Estimates, from a fitted model

# ML-estimated volume per atom [Å³ per atom]; ML-estimated Debye temperature [K]
MgSnWO6: 11.3 540
ScMoN3: 12.5 470
BiOs2S2: 18.1 230
GdH2CP2O6: 12.0 380
Ca0.5Sr0.5CuO2: 12.7 460
TiHg2: 19.3 190
RuSr2LaCu2O8: 12.7 420
YH4Si4: 14.0 480